1. melt-quenched amorphous Ge-Se-Si-Te (29 at.% Se, 14 at.% Si and 14 at.% Te, balance Ge): ML-r2SCAN+D3 (remark: a learned potential made the glass) E_form -0.04 eV atom⁻¹
2. Cd3Si2O8(11-1) surface (P2/m): ML-r2SCAN meta-GGA E_surf 0.69 J m⁻²
3. melt-quenched amorphous silicon scandium lanthanum oxide (Si0.49Sc0.39La0.12O1.745): ML-HSE06 hybrid DFT (remark: a learned potential made the glass) predicted band gap Eg including band-tail states 5.65 eV
4. Pt3Ti on amorphous HfSiO4: ML-r2SCAN meta-GGA (remark: a learned potential made the glass; this method failed a lab check) effective work function (EWF) 4.91 eV
5. RbY2S6 (Immm): ML-r2SCAN+rVV10 predicted band-gap energy 0.08 eV
6. Lu3Gd13O24 (P1): ML-r2SCAN meta-GGA incompressibility 146 GPa
7. Bi6MnTe10(10-11) surface (R-3m), from the bulk band edges: ML-HSE06 hybrid DFT ionization potential (IP) 5.15 eV
8. Na2CoPt2O6 (C2/m), neutral O vacancy, O-rich: ML-r2SCAN+U formation enthalpy 2.69 eV